{"formula": "BaCaGeS4 (010)", "sg": "P2_1/m, no. 11", "case": "from the bulk band edges", "xc": "ML-r2SCAN+rVV10", "VBM depth below vacuum [eV]": 6.2}
{"formula": "Sn3Te4Mo2O21", "sg": "I4/m", "xc": "ML-r2SCAN+U", "elastic shear modulus [GPa]": 57}